Ag2ScYO4 (space group P-3m1, no. 164), Ag_Y defect; ML-hybrid DFT (HSE06) (remark: further charges may be stable); (-/0) acceptor level above the valence band 1.1 eV
Ag8GeS6 (space group Pna21, no. 33), Ga_Ge defect; ML-hybrid DFT (HSE06) (remark: further charges may be stable); (-/0) acceptor level above the valence band 0.0 eV